Estimates for ideal, clean interfaces

At the ML-estimated r2SCAN+rVV10 level, P63mc MoN(10-10) on Pm-3m LaCd(110) shows a work per unit area to separate the interface into two free surfaces of 2.99 J m⁻². According to ML-estimated r2SCAN+rVV10, R-3m LaCuO2(11-20) on Pnma MgB4(001) has a work per unit area to separate the interface into two free surfaces of 1.25 J m⁻². At the ML-estimated r2SCAN+rVV10 level, TiSi₂(010) [Fddd] on full-Heusler Co₂MnSn(111) shows a work per unit area to separate the interface into two free surfaces of 4.2 J m⁻². According to ML-estimated r2SCAN+rVV10, a film of Au(001) on HfN(110) (remark: this method has passed no lab check, and failed one on pairs that react) has a reversible work per unit area to separate the interface into two free surfaces of 3.05 J m⁻². According to ML-estimated r2SCAN+rVV10, ζ-Fe2N-type W₂C(101) on full-Heusler Co₂FeAl(111) has a work per unit area to separate the interface into two free surfaces of 4.95 J m⁻². At the ML-estimated r2SCAN+rVV10 level, CsCl-type ErMg(110) on cubic GaN(110) (remark: this method failed a lab check: work of separation) shows a work per unit area to separate the interface into two free surfaces of 2.92 J m⁻². According to ML-estimated r2SCAN+rVV10, P63/mmc Sm(0001) on Cc Ga2S3(010) (remark: this method failed a lab check: work of separation) has a work per unit area to separate the interface into two free surfaces of 2.37 J m⁻². According to ML-estimated r2SCAN+rVV10, cubic LaMg(110) on rhombohedral AlF₃(112̄0) (remark: this method failed a lab check: work of separation) has a work per unit area to separate the interface into two free surfaces of 0.92 J m⁻². According to ML-estimated r2SCAN+rVV10, 3C-Ag(110) on sillenite-type Bi₁₂SiO₂₀(110) (remark: this method failed a lab check: work of separation) has a work per unit area to separate the interface into two free surfaces of 0.86 J m⁻². According to ML-estimated r2SCAN+rVV10, P6/mmm HfB2(11-20) on P4/mcc TaTe4(100) has a work per unit area to separate the interface into two free surfaces of 1.44 J m⁻². According to ML-estimated r2SCAN+rVV10, orthorhombic YAlO₃(100) on zinc-blende BN(110) has a work per unit area to separate the interface into two free surfaces of 1.98 J m⁻². According to ML-estimated r2SCAN+rVV10, Fm-3m Ca(100) on Fm-3m LaN(100) (remark: this method failed a lab check: work of separation) has a work per unit area to separate the interface into two free surfaces of 1.29 J m⁻². At the ML-estimated r2SCAN+rVV10 level, tetragonal PaAs₂(001) on P-Ti₃AlC(100) shows a work per unit area to separate the interface into two free surfaces of 3.98 J m⁻². At the ML-estimated r2SCAN+rVV10 level, Ca(111) on PdSi(111) (MnP structure) (remark: this method has passed no lab check, and failed one on pairs that react) shows a reversible work per unit area to separate the interface into two free surfaces of 2.39 J m⁻². At the ML-estimated r2SCAN+rVV10 level, hexagonal Ti(101̄1) on cubic LaN(100) (remark: this method failed a lab check: work of separation) shows a work per unit area to separate the interface into two free surfaces of 2.42 J m⁻². At the ML-estimated r2SCAN+rVV10 level, NaCl-type KI(100) on tetragonal Sr₃Ti₂O₇(001) shows a work per unit area to separate the interface into two free surfaces of 0.31 J m⁻². At the ML-estimated r2SCAN+rVV10 level, B1 LiH(100) on cubic K₂SnCl₆(100) shows a work per unit area to separate the interface into two free surfaces of 0.17 J m⁻². At the ML-estimated r2SCAN+rVV10 level, Pm-3m NiAl(110) on Pm-3m SrTiO3(100) (remark: this method failed a lab check: work of separation) shows a work per unit area to separate the interface into two free surfaces of 1.42 J m⁻². According to ML-estimated r2SCAN+rVV10, Fd-3m ZrMo2(110) on Pm-3m VTc(110) has a work per unit area to separate the interface into two free surfaces of 5.09 J m⁻². According to ML-estimated r2SCAN+rVV10, C11b TaNi₂(001) on cubic MgSe₂(110) (remark: this method failed a lab check: work of separation) has a work per unit area to separate the interface into two free surfaces of 2.7 J m⁻². At the ML-estimated r2SCAN+rVV10 level, Pm-3m CsPbCl3(100) on Cmcm CaPtO3(011) shows a work per unit area to separate the interface into two free surfaces of 1.08 J m⁻². According to ML-estimated r2SCAN+rVV10, hexagonal Ru(0001) on tetragonal CdAs₂(110) (remark: this method failed a lab check: work of separation) has a work per unit area to separate the interface into two free surfaces of 2.83 J m⁻². At the ML-estimated r2SCAN+rVV10 level, face-centered cubic Rh(111) on rock-salt NbN(100) shows a work per unit area to separate the interface into two free surfaces of 3.72 J m⁻². According to ML-estimated r2SCAN+rVV10, P63/mmc Nb4AlC3(0001) on I4/mcm Hf2Si(211) has a work per unit area to separate the interface into two free surfaces of 4.21 J m⁻².